Properties predicted by machine learning for possibly hypothetical materials (not first-principles results):

formula & theory & remark & result \\
\hline
amorphous Hf59Ge35Ti6 oxide & ML-r2SCAN+rVV10 & a learned potential made the glass & mass per unit volume 7.23 g/cm³ \\
SrZrO3/SrTi0.5Hf0.5O3 heterojunction, (001) orientation, at the in-plane lattice constant of CaZrO3 & an ML model of a dielectric-dependent hybrid + SOC & this method failed a lab check & conduction band offset ΔEc (positive if lower in the first layer) -0.91 eV \\